{"compound": "(001)-oriented SiPN surface", "space_group": "#141", "method": "ML-r²SCAN", "surface energy [J m⁻²]": 1.1}
{"compound": "amorphous Te65B35 oxide", "method": "ML-r²SCAN+rVV10", "remark": "a learned potential made the glass", "energy of formation ΔEf [eV/atom]": -1.5}
{"compound": "(111)-oriented Ti₄SiN₂ surface", "space_group": "#63", "method": "ML-RPBE", "RPBE adsorption energy of H [eV]": -1.1}
{"compound": "C₁₂H₁₆O₃", "space_group": "#2", "method": "ML-HSEsol", "predicted bandgap energy [eV]": 4.6}
{"compound": "Ba₁₂Al₃GaP₄S₂₈", "space_group": "#12", "system": "for T = 300 K", "method": "ML-r²SCAN+rVV10", "isotopically pure lattice thermal conductivity [W m-1 K-1]": 0.7}
{"compound": "Ir", "space_group": "#225", "system": "isolated Au impurity", "method": "ML-r²SCAN", "enthalpy of solution from the pure element [eV]": 1.4}
{"compound": "ScInS₃", "space_group": "#109", "method": "ML-r²SCAN", "r2SCAN high-frequency relative permittivity": 6.2}
{"compound": "(210)-oriented BaIn₂Te₂ surface", "space_group": "#62", "method": "an ML model of the study of adsorption in HSE06+D4 (starting from r²SCAN+rVV10's structures)", "ΔE_O* (HSE06+D4) [eV]": 0.4}